Surrogate-model predictions

## 4H-SiC in P63mc, S on C's site next to interstitial Mn
ML-HSE06 results
remark: shallow levels aren't counted
(4+/3+) level relative to the valence band maximum: 0.03 eV

## monoclinic HfO$_2$, Be dopant on a Hf site neighboring an O vacancy (Be$_\text{Hf}$–V$_\text{O}$)
surrogate HSE06 results
remark: shallow levels aren't counted
acceptor ionization energy (0/-): 4.64 eV